Task: estimate the ML-r2SCAN with HSE06 band edges result for the point defect Ni_Zn in ZnS (zinc monosulfide) (#216) (optimal growth conditions for forming the defect) (remark: further charges may be stable).
Answer: formation energy with Fermi level at valence band top (charge 0) 0.4 eV

Task: estimate the ML-r2SCAN+rVV10 with HSE06 band edges result for the point defect La_Sr in Sr2MgP2 (#36) (optimal growth conditions for forming the defect) (remark: further charges may be stable).
Answer: formation energy with Fermi level at valence band top (charge 0) 0.9 eV